trigonal palladium aluminum sulfide PdAl2S4 (P-3m1, no. 164); ML-r2SCAN+rVV10 and PBEsol+U; static dielectric constant κ 9
Rh2Sb contact on 6H-SiC(000-1); ML-DFT-r2SCAN; areal energy density of the interface 0.7 J m-2
two-layer SnCr2S4; ML-r2SCAN+rVV10 (remark: this method failed a lab check); W_sep 0.40 J m-2
CsKMo3O10 (P-1); ML-DFT-HSE06; ε∞ 3.1